Estimates, from a fitted model

# ML-estimated coefficient of linear thermal expansion [10⁻⁶ K⁻¹]; ML-estimated thermal conductivity k [W/(m K)]; ML-estimated hardness [GPa]
CeS0.8Te0.2 = 12.7 5.9 3.28
P2PtO6F2 = 18.7 4.15 5.4
TlP0.3As0.7O4 = 9.2 3.49 4.17
TiAl2.9Sn0.1 = 13.2 35.5 4.25
RhCuSn = 13.8 35.8 3.52
CrAs2 = 11.8 6.4 7.1
CaF21Ni2Sb3 = 22.9 1.85 2.02
HfNbInH9C7 = 21.7 2.40 2.33
CdNi2S2 = 14.9 11.0 2.60
BaHfF6 = 17.5 2.08 2.29
TlV7O16 = 12.8 1.83 6.4
Ga4SiC4 = 8.3 9.6 10.1
K2RhS3 = 24.0 2.07 1.76
Cd4LaB3O10 = 8.4 2.14 5.6
Ba3O4 [P4_2/mbc] = 15.7 1.32 3.61
MgTi2C = 8.7 32.7 4.68
MnCu0.94Pd0.06 = 15.2 29.6 3.65
LiPr2S4 = 15.1 1.15 2.90
Ga0.34Fe1.66O3 = 9.4 7.7 8.9
Cs2Ga2Bi2O7 [P-31c] = 15.0 1.17 3.26
RbZn2Ag6InS7 = 16.3 0.355 1.39
Ho2P5 = 9.5 2.85 6.6
Sr2CrO3FeP [P4/nmm] = 12.9 3.52 7.0
Co0.06Zr0.94 = 9.4 9.6 2.72